Estimates for ideal, clean interfaces

{"formula": "cubic BaMoO3(110)/tetragonal In(101) interface", "xc": "ML-r2SCAN+rVV10", "separation work [J m⁻²]": 0.73}
{"formula": "cubic TaC(100)/tetragonal NbTe4(100) interface", "xc": "ML-r2SCAN+rVV10", "separation work [J m⁻²]": 0.77}
{"formula": "tetragonal MnIr(110)/orthorhombic BaPd(111) interface", "xc": "ML-r2SCAN+rVV10", "separation work [J m⁻²]": 2.41}
{"formula": "cubic ZrMo2(111)/cubic NdMg2(111) interface", "xc": "ML-r2SCAN+rVV10", "separation work [J m⁻²]": 3.28}
{"formula": "hexagonal Cr2AlC(0001)/cubic YH2(110) interface", "xc": "ML-r2SCAN+rVV10", "separation work [J m⁻²]": 2.03}
{"formula": "tetragonal Nb3B2(100)/cubic ScPt3(100) interface", "xc": "ML-r2SCAN+rVV10", "separation work [J m⁻²]": 4.72}
{"formula": "tetragonal Sn(100)/trigonal Ba5Nb4O15(0001) interface", "xc": "ML-r2SCAN+rVV10", "remark": "this method failed a lab check: work of separation", "separation work [J m⁻²]": 0.41}
{"formula": "CaCO3(10−14) (calcite structure)–CuAu(101) interface", "xc": "ML-r2SCAN+rVV10", "remark": "this method failed a lab check: a work of adhesion's change between two substrates", "ideal work of separation (W_sep) [J m⁻²]": 0.64}
{"formula": "Pm-3m LiTl(111) on Fm-3m BaF2(111)", "xc": "ML-r2SCAN+rVV10", "remark": "this method failed a lab check: work of separation", "separation work [J m⁻²]": 0.7}
{"formula": "Sb(0001) on MoO2(−101) (tugarinovite structure)", "xc": "ML-r2SCAN+rVV10", "remark": "this method has passed no lab check, and failed one on pairs that react", "ideal work of separation (W_sep) [J m⁻²]": 0.33}
{"formula": "orthorhombic Y4C5(110)/tetragonal In(110) interface", "xc": "ML-r2SCAN+rVV10", "separation work [J m⁻²]": 1.41}
{"formula": "orthorhombic Y4C5(100)/orthorhombic CaH2(001) interface", "xc": "ML-r2SCAN+rVV10", "remark": "this method failed a lab check: work of separation", "separation work [J m⁻²]": 1.35}
{"formula": "orthorhombic ZrGe2(001)/tetragonal In(110) interface", "xc": "ML-r2SCAN+rVV10", "separation work [J m⁻²]": 1.3}
{"formula": "Pmmn Cu3Sn(100) on P6/mmm NdGa2(0001)", "xc": "ML-r2SCAN+rVV10", "separation work [J m⁻²]": 2.41}
{"formula": "rhombohedral PtCoO2(0001)/rhombohedral NiCl2(0001) interface", "xc": "ML-r2SCAN+rVV10", "remark": "this method failed a lab check: work of separation", "separation work [J m⁻²]": 0.86}
{"formula": "TiO2(101) [I41/amd]/monoclinic ZrS3(001) interface", "xc": "ML-r2SCAN+rVV10", "separation work [J m⁻²]": 0.26}
{"formula": "hexagonal AlTi4N3(0001)/cubic KMnF3(111) interface", "xc": "ML-r2SCAN+rVV10", "remark": "this method failed a lab check: work of separation", "separation work [J m⁻²]": 2.48}
{"formula": "P4132 Nb3Al2C(100) on I41md TaAs(001)", "xc": "ML-r2SCAN+rVV10", "separation work [J m⁻²]": 4.72}
{"formula": "hexagonal NbSi2(0001)/cubic CuI(111)B interface", "xc": "ML-r2SCAN+rVV10", "remark": "this method failed a lab check: work of separation", "separation work [J m⁻²]": 1.25}
{"formula": "cubic HgF2(111)/rhombohedral RbDyO2(10-11) interface", "xc": "ML-r2SCAN+rVV10", "separation work [J m⁻²]": 1.43}
{"formula": "cubic TaN(100)/cubic ZrCoBi(100) interface", "xc": "ML-r2SCAN+rVV10", "remark": "this method failed a lab check: work of separation", "separation work [J m⁻²]": 2.3}
{"formula": "trigonal V6C5(0001)/trigonal Sm2O2S(0001) interface", "xc": "ML-r2SCAN+rVV10", "remark": "this method failed a lab check: work of separation", "separation work [J m⁻²]": 2.29}
{"formula": "tetragonal V5Si3(110)/cubic PbS(110) interface", "xc": "ML-r2SCAN+rVV10", "remark": "this method failed a lab check: work of separation", "separation work [J m⁻²]": 2.5}
{"formula": "cubic PdGa(100)/tetragonal SnO2(100) interface", "xc": "ML-r2SCAN+rVV10", "remark": "this method failed a lab check: work of separation", "separation work [J m⁻²]": 1.33}